Estimates, from a fitted model

# ML-estimated formation enthalpy [eV/atom]; ML-estimated modulus of rigidity [GPa]; ML-estimated bulk modulus [GPa]
K<sub>3</sub>LaCl<sub>6</sub> -2.43 8.0 17
Li<sub>13</sub>Sb<sub>5</sub> -0.71 25.5 28
HoTeBr -1.80 14.8 25
Yb<sub>2</sub>Sn<sub>17</sub> -0.25 19.2 50
KCrSnS4 -0.92 17.9 31
Li<sub>2</sub>H<sub>2</sub>TeO<sub>5</sub> -1.56 29.1 47
WCl<sub>4</sub> -0.94 10.5 19
KDyO2 (R-3m, no. 166) -3.08 54 90
DyRhO<sub>3</sub> -2.50 83 200
Ca<sub>3</sub>Tb<sub>9</sub>Mn<sub>2</sub>Fe<sub>3</sub>O<sub>25</sub> -3.14 77 170
CeIr -0.82 27.8 110
CrPb<sub>2</sub>Se<sub>5</sub> -0.45 13.3 31
Sb2PO2 -1.02 16.8 26
Ag3As 0.03 23.0 90
CrS3 -0.63 37.3 49
RbHgCl<sub>3</sub> -1.41 10.3 26
TaSi<sub>0.06</sub>N<sub>0.96</sub> (Fm-3m) -1.08 143 330
AlCO<sub>3</sub> -2.39 85 130
Si<sub>3</sub>Ni<sub>2</sub> -0.35 66 160
K<sub>4</sub>WO<sub>5</sub> -2.14 19.6 42
Yb<sub>3</sub>Ge<sub>4</sub> -0.73 36.9 71
GdO<sub>2</sub> -3.28 65 160
LiIO2F2 -1.52 15.5 26
LuZn<sub>2</sub> -0.42 43.6 77